Estimates only: a machine-learned model predicted what each named method would give, and no value below is a calculation or measurement. Some random noise has been added.

The ML-estimated HSE06 result for the E$_{bind}$ for neutral pair from neutral constituents (isolated defects minus complex) of Ag on Al's site next to As on O's site in rhombohedral LaAlO3 (R-3c) is about 1.46 eV.
The ML-estimated r²SCAN number for the solute segregation energy (energy with the dopant at its preferred interface site less that with it in the semiconductor) of the B_i defect at the interface that Si (110) forms with Y (remark: an idealized interface) is about -2.8 eV.
System: an interface holding 8.4e14 hydrogen atoms per square centimetre between Ru (0001) and BaSO4 (100) (remark: not checked against measurements); functional: ML-estimated r²SCAN; impurity-modified work of separation: about 0.21 J/m².
With the ML-estimated HSE06 functional, the binding energy of the complex (neutral defects, energy released on pairing) for the As(N)–H(i) center in β-Si3N4 (P6_3/m) works out to 0.9 eV.
Property: dopant segregation energy (positive if the dopant prefers the semiconductor interior to every interface site); system: an extra hafnium atom between lattice sites at the interface that Si (100) forms with Ti2Pd3 (remark: an idealized interface); ML-estimated r²SCAN value: -2.7 eV.
For the Hf (0001)/Pd2Si (11-21) interface with 2.8 atoms of aluminum per square nanometre (remark: not checked against measurements), the ML-estimated r²SCAN relaxed work of separation (impurity left on the energetically preferred surface) is about 3.20 J/m².
Within ML-estimated r²SCAN, the work of separation for Ag (001) bonded to TiN (001) with 0.20 ML of oxygen in between (remark: not checked against measurements) comes to 0.7 J/m².
For substitutional Ti on the Ga site next to a Mn interstitial in InGaZnO₄ (P2/m, monoclinic, modeled as an ordered alloy), the pairing energy (neutral pair from neutral constituents, positive means attraction) at the ML-estimated HSE06 level of theory is 0.34 eV.
We report the ML-estimated r2SCAN+rVV10 work of separation after relaxation for Ag (001) deposited over boron at an areal density of 6.9 nm^-2 on Ti-terminated Ti2SC (0001) (remark: this method has passed no lab check, and failed one on pairs that react) as about 2.7 J/m².
